Crystal, Symmetry, Functional, States at the Fermi level [per eV per atom]
MnCr2GeTe6, R3, ML-DFT-r2SCAN, 0.29